Estimated by a model fitted to DFT

When Br_i migration in orthorhombic yttrium fluoride (q = +3) is calculated with surrogate r²SCAN, the migration barrier is 1.54 eV.
When Be_Al–Si_Al in alpha-alumina is calculated with estimated HSE (remark: shallow levels aren't counted), the (2-/0) charge transition level above the VBM is 7.36 eV.
We ran surrogate HSE on Al_Ga–Si_As in zinc blende gallium arsenide and found that its complex binding energy (energy cost of separating the pair) for neutral defects is -0.09 eV.
We ran surrogate HSE on Ga on Zn's site next to interstitial Be in wurtzite ZnO (P63mc) and found that its complex binding energy (energy cost of separating the pair) for neutral defects is -0.72 eV.
When As_O–Ga_O in cuprite (cuprous oxide) is calculated with ML-estimated HSE (remark: shallow levels aren't counted), the (2+/3+) charge transition level above the VBM is 0.02 eV.
When Be_Hf–F_i in monoclinic hafnium oxide (P21/c) is calculated with ML-HSE (remark: shallow levels aren't counted), the (3-/-) charge transition level above the VBM is 2.35 eV.
When Sc_Si–Li_i in alpha-quartz silica (P3221) is calculated with estimated HSE, the complex binding energy (energy cost of separating the pair) for neutral defects is 7.43 eV.
When Au_Ge–Ni_i in diamond-cubic germanium (Fd-3m) is calculated with ML-HSE (remark: shallow levels aren't counted), the (-/0) charge transition level above the VBM is 0.22 eV.